Li8MgO6 in P63cm by ML-r2SCAN+U and HSE06 → highest LO frequency of the IR-active modes 777 cm⁻¹
YAgTe3 in C2/c by ML-r2SCAN and r2SCAN+rVV10 → highest LO frequency of the IR-active modes 186 cm⁻¹
Cs2Be2O3 in P21/c by ML-r2SCAN+U and HSE06 → highest LO frequency of the IR-active modes 1140 cm⁻¹
thorium nitride iodide in R-3m by ML-r2SCAN and r2SCAN+rVV10 → highest LO frequency of the IR-active modes 587 cm⁻¹
calcium metaborate in R-3c by ML-r²SCAN → highest LO frequency of the IR-active modes 1553 cm⁻¹
NaRhO4 in P-4m2 by ML-PBEsol+U → highest LO frequency of the IR-active modes 867 cm⁻¹
Ba4SbAsO in I4mm by ML-r2SCAN and r2SCAN+rVV10 → highest LO frequency of the IR-active modes 311 cm⁻¹
CsLa3Sc2Mo2O14 in P-3m1 by ML-r²SCAN → highest LO frequency of the IR-active modes 849 cm⁻¹
CsRbK4P2 in R-3m by ML-r2SCAN and HSE06 → highest LO frequency of the IR-active modes 212 cm⁻¹
Ba3CuIrO6 in C2/c by ML-r2SCAN and HSE06 → highest LO frequency of the IR-active modes 610 cm⁻¹
CdSbAt in P21/m by ML-r2SCAN and r2SCAN+rVV10 → highest LO frequency of the IR-active modes 176 cm⁻¹
Ba3SrZn2Si4O14 in Cm by ML-r²SCAN → highest LO frequency of the IR-active modes 1061 cm⁻¹
MgAu2F8 in P21/c by ML-r²SCAN → highest LO frequency of the IR-active modes 667 cm⁻¹
ZnP3 in Imma by ML-r²SCAN → highest LO frequency of the IR-active modes 476 cm⁻¹
YC3N5 in P-1 by ML-r2SCAN and r2SCAN+rVV10 → highest LO frequency of the IR-active modes 2369 cm⁻¹
Cs3RbPb2Ge2 in I-42d by ML-r2SCAN and r2SCAN+rVV10 → highest LO frequency of the IR-active modes 197 cm⁻¹
Sn3O3N2 in Cmcm by ML-r²SCAN → highest LO frequency of the IR-active modes 797 cm⁻¹
Ag3VSe2S2 in Cmm2 by ML-r2SCAN+rVV10 and r2SCAN → highest LO frequency of the IR-active modes 405 cm⁻¹
tetragonal silver(I,III) oxide by ML-r²SCAN → highest LO frequency of the IR-active modes 552 cm⁻¹
ScBiTe2Br2 in P21 by ML-r2SCAN and r2SCAN+rVV10 → highest LO frequency of the IR-active modes 273 cm⁻¹
Cu5O2(VO4)2 in P-1 by ML-r2SCAN and HSE06 → highest LO frequency of the IR-active modes 974 cm⁻¹
Ba3GeSe4 in Pmn21 by ML-r2SCAN+rVV10 and r2SCAN → highest LO frequency of the IR-active modes 209 cm⁻¹
CaAc2As2O7 in R32 by ML-r²SCAN → highest LO frequency of the IR-active modes 795 cm⁻¹
SrBi2Si2O8 in C2/c by ML-r²SCAN → highest LO frequency of the IR-active modes 1045 cm⁻¹
Cs3Pb2PaS6 in C2/m by ML-r2SCAN and r2SCAN+rVV10 → highest LO frequency of the IR-active modes 311 cm⁻¹
LiLa2CuO2Te2 in P-4m2 by ML-r²SCAN → highest LO frequency of the IR-active modes 521 cm⁻¹
NaPdAsS4 in I4/mcm by ML-r²SCAN → highest LO frequency of the IR-active modes 447 cm⁻¹
Li3CeSb2 in P-3m1 by ML-r2SCAN and HSE06 → highest LO frequency of the IR-active modes 352 cm⁻¹
SrSnN2 in I-42d by ML-r²SCAN → highest LO frequency of the IR-active modes 686 cm⁻¹
Tb2Ni(SO4)2(MoO3)2 in P-1 by ML-r2SCAN+U and HSE06 → highest LO frequency of the IR-active modes 1200 cm⁻¹
sodium scandium diphosphate in P-1 by ML-r²SCAN → highest LO frequency of the IR-active modes 1264 cm⁻¹
ScInCrF6 in C2 by ML-r2SCAN+U and HSE06 → highest LO frequency of the IR-active modes 568 cm⁻¹